# Surrogate-model predictions for known or invented materials (not calculations)

Compound  Symmetry  System  Theory  Remark  Transition level above valence band (+1/0) [eV]
Ag$_2$In$_2$Se$_3$S  C2, #5  F-on-Se substitution  ML-hybrid DFT (HSE06)  further charges may be stable  1.1
Hf$_3$ZrS$_8$  R$\bar{3}$m, #166  Cl-on-S substitution  ML-r2SCAN+rVV10 with HSE06 band edges  further charges may be stable  1.7
Ba$_2$CaTeO$_6$  Fm$\bar{3}$m, #225  Cl-on-O substitution  ML-hybrid DFT (HSE06)  further charges may be stable  3.8
Ga$_7$AlP$_8$  F$\bar{4}$3m, #216  Ni-on-Ga substitution  ML-hybrid DFT (HSE06)  further charges may be stable  0.0
CrAsTe  Pca2$_1$, #29  As monovacancy  ML-DD-RSH-CAM  further charges may be stable  0.3
YAP (YAlO$_3$)  -  O monovacancy  ML-r2SCAN with HSE06 band edges  further charges may be stable  4.1
CaGa$_2$N$_2$  P6$_3$/mmc, #194  N monovacancy  ML-hybrid DFT (HSE06)  further charges may be stable  1.5
Cd$_3$Se$_2$S  Cc, #9  In-on-Cd substitution  ML-r2SCAN+rVV10 with HSE06 band edges  further charges may be stable  1.7
Ba$_2$In$_6$O$_{11}$  Pnnm, #58  Sn-on-In substitution  ML-r2SCAN with HSE06 band edges  further charges may be stable  2.8
Ta$_2$Zn$_3$SeS$_7$  P3, #143  S antisite on the Zn site  ML-r2SCAN+rVV10 with HSE06 band edges  further charges may be stable  0.5
Ti3WN6  R-3  N vacancy  ML-r2SCAN with HSE06 band edges  further charges may be stable  1.8
Ba$_2$Y$_2$O$_5$  C2/m, #12  Cl-on-O substitution  ML-hybrid DFT (HSE06)  further charges may be stable  4.3
MgHfN$_2$  R$\bar{3}$m, #166  Ga-on-Mg substitution  ML-hybrid DFT (HSE06)  further charges may be stable  2.2
SrTa$_2$WO$_9$  P1, #1  P-on-O substitution  ML-hybrid DFT (HSE06)  further charges may be stable  3.2
Na$_3$SbO$_3$  I$\bar{4}$3m, #217  H at an interstitial site  ML-hybrid DFT (HSE06)  further charges may be stable  2.3
Mg3H4O  P3m1  interstitial Mg  ML-DD-RSH-CAM  further charges may be stable  5.4